Approximate values from a learned model for known or invented materials (not simulated directly):

ML-r2SCAN gives CdMg4Te5 (R3m, #160) a modulus of rigidity of 13.7 GPa.
an ML model of a dielectric-dependent hybrid with spin–orbit coupling gives β-Al1.5Ga0.5O3/β-Al0.5In0.25Ga1.25O3 on β-Al1.5In0.5O3(−201) (remark: this method failed a lab check) a valence band offset (β-Al1.5Ga0.5O3 relative to β-Al0.5In0.25Ga1.25O3) of -0.52 eV.
ML-HSE06 predicts that B2Hf2O7 (Pnma, #62) has an optical permittivity ε_opt of 3.68.
an ML model of a dielectric-dependent hybrid with spin–orbit coupling predicts that Pb0.5Sr0.5Zr0.75Ge0.25O3/Ba0.5Ca0.5SnO3 on Ca0.5Pb0.5HfO3(001) (remark: this method failed a lab check) has a valence band offset (Pb0.5Sr0.5Zr0.75Ge0.25O3 relative to Ba0.5Ca0.5SnO3) of 1.50 eV.
ML-HSE06 with spin–orbit coupling gives the In0.3125Ga0.6875As0.25P0.75/In0.125Al0.875As0.9375P0.0625 heterojunction, (001) orientation, at the in-plane lattice constant of In0.125Ga0.875P (remark: this method failed a lab check) a conduction band offset (In0.125Al0.875As0.9375P0.0625 relative to In0.3125Ga0.6875As0.25P0.75) of -0.35 eV.
ML-r2SCAN+rVV10 with HSE06 band edges gives TiN (100)/monolayer HfSe2 (remark: this method failed a lab check) an n-type Schottky barrier height of 0.14 eV.
ML-r2SCAN predicts that the (20-3) surface of Th2WO5 (C2/m) has a vacuum work function of 2.89 eV.
ML-r2SCAN gives Li3NbSe3Te (R3m, #160) an effective hole mass of 1.36 m_e.